ML-r2SCAN with HSE06 band edges predicts that a Cl-on-O substitution (Cl_O) in barium aluminum oxide [P2₁/m] (in the growth environment that most promotes this defect) (remark: further charges may be stable) has a formation energy (EF = Eg/2) of 2.19 eV.

ML-r2SCAN with HSE06 band edges gives an O-site vacancy (V_O) in Ba₆Y₂W₃O₁₈ [R3̄m] (in the growth environment that most promotes this defect) (remark: further charges may be stable) a formation energy (EF = Eg/2) of -1.42 eV.

an ML model of the study of a defect (r2SCAN, against HSE06's band edges, with one trapped carrier's self-interaction removed) predicts that a H interstitial (Hᵢ) in yttrium orthoscandate [Ibca] (remark: further charges may be stable) has a formation energy of the defect with the Fermi level at mid-gap, under growth conditions that favour it of 0.84 eV.

ML-r2SCAN with HSE06 band edges gives a Co-on-Si substitution (Co_Si) in CuSi₂P₃ [Cc] (in the growth environment that most promotes this defect) (remark: further charges may be stable) a formation energy (EF = Eg/2) of 2.08 eV.

an ML model of the study of a defect (r2SCAN, against HSE06's band edges) predicts that a H interstitial (Hᵢ) in BeZnSi₂P₄ [I4̄] (remark: further charges may be stable) has a formation energy of the defect with the Fermi level at mid-gap, under growth conditions that favour it of 1.74 eV.

ML-r2SCAN with HSE06 band edges predicts that a H interstitial (Hᵢ) in In₂SnO₅ [Cmcm] (in the growth environment that most promotes this defect) (remark: further charges may be stable) has a formation energy (EF = Eg/2) of -0.73 eV.

an ML model of the study of a defect (r2SCAN, against HSE06's band edges) gives As on N's site in Ba2N2S [C2/c] (remark: further charges may be stable) a formation energy of the defect with the Fermi level at mid-gap, under growth conditions that favour it of 1.69 eV.

an ML model of the study of a defect (r2SCAN+rVV10, against HSE06's band edges) gives N on O's site in AgMg2InO4 [P42/nmc] (remark: further charges may be stable) a formation energy of the defect with the Fermi level at mid-gap, under growth conditions that favour it of 4.94 eV.

ML-r2SCAN with HSE06 band edges gives C on N's site in MgGa2SiN4 [I-42m] (in the growth that favours it most) (remark: further charges may be stable) a formation energy (EF = Eg/2) of 2.30 eV.

ML-r2SCAN with HSE06 band edges predicts that Y on Sr's site in Sr3Ta6Si4O26 [P-62m] (in the growth that favours it most) (remark: further charges may be stable) has a formation energy (EF = Eg/2) of -0.60 eV.

ML-r2SCAN with HSE06 band edges predicts that Te on Sm's site in CsSm5Te8 [C2/m] (in the growth that favours it most) (remark: further charges may be stable) has a formation energy (EF = Eg/2) of 1.51 eV.

an ML model of the study of a defect (r2SCAN+rVV10, against HSE06's band edges, with one trapped carrier's self-interaction removed) predicts that a N-on-O substitution (N_O) in ordered K₀.₇₅Rb₀.₂₅ErFeO₃ [Cmcm] (remark: further charges may be stable) has a formation energy of the defect with the Fermi level at mid-gap, under growth conditions that favour it of 1.58 eV.